Estimated by a model fitted to DFT

- cubic Co(111)/rhombohedral GeSb2Te4(0001) junction: ML-predicted r2SCAN+rVV10 (remark: this method failed a lab check: work of separation) W_sep 1.36 J m-2
- P-4m2 InGaP2(112) [zincblende (110)] on I-42d CuBSe2(101): ML-predicted r2SCAN+rVV10 W_sep 1.05 J m-2
- monoclinic Ba2ZnO3(001)/rhombohedral La4Ti3O12(10-14) junction: ML-predicted r2SCAN+rVV10 W_sep 1.54 J m-2
- cubic Ho2O3(110)/orthorhombic BaZnF4(010) junction: ML-predicted r2SCAN+rVV10 W_sep 1 J m-2
- P-6m2 GaSe(0001) on I-42d AgGaS2(110): ML-predicted r2SCAN+rVV10 W_sep 0.23 J m-2
- hexagonal NiSb(0001)/cubic RbI(100) junction: ML-predicted r2SCAN+rVV10 (remark: this method failed a lab check: work of separation) W_sep 0.64 J m-2
- cubic TmTl(111)/tetragonal CoGa3(111) junction: ML-predicted r2SCAN+rVV10 W_sep 2.52 J m-2
- Pnnm PtGe2(010) on Pm-3m Pd3Sn(111): ML-predicted r2SCAN+rVV10 W_sep 2.25 J m-2
- orthorhombic Sb2S3(100)/cubic AlAs(110) junction: ML-predicted r2SCAN+rVV10 W_sep 0.45 J m-2
- P-6m2 ZrTe(10-11) on R-3m TlSbTe2(11-20): ML-predicted r2SCAN+rVV10 (remark: this method failed a lab check: work of separation) W_sep 1.58 J m-2
- cubic Ge(100)/monoclinic PaOBr3(10-1) junction: ML-predicted r2SCAN+rVV10 W_sep 0.29 J m-2
- cubic AlP(110)/orthorhombic NdRhO3(100) junction: ML-predicted r2SCAN+rVV10 W_sep 2.5 J m-2